Estimated by a model fitted to DFT

Cmc21 MoP2(010) on Cmcm TaB(010); estimated r2SCAN+rVV10; ideal work of separation (W_sep) 3.79 J m⁻²
MnPt(110)/Si(110); estimated r2SCAN+rVV10 (remark: this method failed a lab check: work of separation); ideal work of separation (W_sep) 3.17 J m⁻²
Os(0001) on TiAl-ended Ti3AlC(111) (antiperovskite structure); estimated r2SCAN+rVV10 (remark: this method has passed no lab check, and failed one on pairs that react); separation work 5.76 J m⁻²
Ba(110) on top of ZnO(101̄0) (wurtzite type); estimated r2SCAN+rVV10 (remark: this method failed a lab check: a work of adhesion's change between two substrates); separation work 1.54 J m⁻²
TiTe₂(0001)/TaAs(103); estimated r2SCAN+rVV10; ideal work of separation (W_sep) 0.41 J m⁻²
NdHg(100)/TaC(100); estimated r2SCAN+rVV10; ideal work of separation (W_sep) 2.08 J m⁻²
Im-3m Mo(110) on P2/c YTaO4(010); estimated r2SCAN+rVV10 (remark: this method failed a lab check: work of separation); ideal work of separation (W_sep) 1.49 J m⁻²
Cs(100)/NbRuSb(100); estimated r2SCAN+rVV10 (remark: this method failed a lab check: work of separation); ideal work of separation (W_sep) 1.11 J m⁻²